Estimates for ideal, clean interfaces

estimated r²SCAN+rVV10 gives the interface between Sc (0001) and C (0001) (graphite type) (remark: this method failed its lab check) an ideal work of separation of 1.13 J/m^2.
estimated r²SCAN+rVV10 gives the interface between Cd (0001) and TaN-ended TaN (0001) (ε-TaN type) (remark: this method has passed no lab check, and failed one on pairs that react) an ideal work of separation of 1.23 J/m^2.
estimated r²SCAN+rVV10 gives Pnma NiGe(011) on P21/c HfO2(10-1) (remark: this method failed a lab check: work of separation) an ideal work of separation of 1.16 J/m^2.
estimated r²SCAN+rVV10 predicts that Mo3Ga (100) (Pm-3n) grown on MoB (001) (I4_1/amd) has an ideal work of separation of 4.67 J/m^2.
estimated r²SCAN+rVV10 predicts that P4/mbm YB4(100) on I4/mcm Co2B(110) has an ideal work of separation of 3.8 J/m^2.
estimated r²SCAN+rVV10 gives NbSb2 (20-1) (C2/m) grown on VRh3 (110) (Pm-3m) an ideal work of separation of 3.32 J/m^2.
estimated r²SCAN+rVV10 gives Mo3Ga (100) (Pm-3n) grown on BaGeF6 (01-12) (R-3m) (remark: this method failed a lab check: work of separation) an ideal work of separation of 0.99 J/m^2.
estimated r²SCAN+rVV10 predicts that Pd (100) (Fm-3m) grown on Zr3AlN (010) (Cmcm) has an ideal work of separation of 5.28 J/m^2.